Estimates from a network trained on simulations for materials that may not exist (not first-principles results):

ML-r²SCAN+rVV10 run on I4/mmm Na2HgO2(001)/I4122 CdAs2(100) interface (remark: this method failed a lab check) finished: work of separation per unit area = 0.48 J m-2
ML-r²SCAN+rVV10 run on P-62m TaN(10-11)/Pnma MoO3(100) interface (remark: this method failed a lab check) finished: work of separation per unit area = 2.31 J m-2
ML-r²SCAN+rVV10 run on R-3m RbTbS2(0001) on I4/mcm Hf2Ge(112), fit 2 (remark: this method failed a lab check) finished: work of separation per unit area = 0.32 J m-2
ML-r²SCAN+rVV10 run on Pm-3n W(100) on P-62m TaN(10-10) (remark: this method failed a lab check) finished: work of separation per unit area = 5.29 J m-2
ML-r²SCAN+rVV10 run on Fm-3m TbAs(100)/I4122 CdAs2(100) interface, coincidence cell 3 (remark: this method failed a lab check) finished: work of separation per unit area = 0.76 J m-2
ML-r²SCAN+rVV10 run on P63mc ZnO(10-10)/P6322 BaAl2O4(0001) interface (remark: this method failed a lab check) finished: work of separation per unit area = 2.17 J m-2
ML-r²SCAN+rVV10 run on Pm-3m HoMg(100) on P63/mcm Ti5Si3(10-10) (remark: this method failed a lab check) finished: work of separation per unit area = 2.96 J m-2
ML-r²SCAN+rVV10 run on Fm-3m Al(111)/R3c BiFeO3(11-20) interface (remark: this method failed a lab check) finished: work of separation per unit area = 2.30 J m-2
ML-r²SCAN+rVV10 run on Pm-3m TmMg(100)/Fd-3m Si(100) interface (remark: this method failed a lab check) finished: work of separation per unit area = 3.11 J m-2
ML-r²SCAN+rVV10 run on P-3m1 SnS2(0001)/I-42m Cu2ZnGeSe4(001) interface (remark: this method failed a lab check) finished: work of separation per unit area = 0.40 J m-2
ML-r²SCAN+rVV10 run on Pnma YCrO3(100)/R-3c Al2O3(01-12) interface (remark: this method failed a lab check) finished: work of separation per unit area = 2.24 J m-2
ML-r²SCAN+rVV10 run on F-43m InP(110)/P212121 BeO2H2(011) interface (remark: this method failed a lab check) finished: work of separation per unit area = 0.44 J m-2